Machine-learning estimates, not calculations

| Crystal | Theory | Remark | W_sep [J m⁻²] |
|---|---|---|---|
| Al₃Sc(111)/Nb₂C(011̄1) stack | surrogate r2SCAN+rVV10 | this method has passed no lab check, and failed one on pairs that react | 3.07 |
| cubic Cu₃Au(111)/zircon-type TaBO₄(110) | surrogate r2SCAN+rVV10 | this method failed a lab check: work of separation | 1.09 |
| Fm-3m Al(111) on P42/mnm NiF2(100) | surrogate r2SCAN+rVV10 | this method failed a lab check: work of separation | 0.57 |
| cubic Mo₃Si(111)/trigonal CaZn₂As₂(0001) | surrogate r2SCAN+rVV10 | this method failed a lab check: work of separation | 2.88 |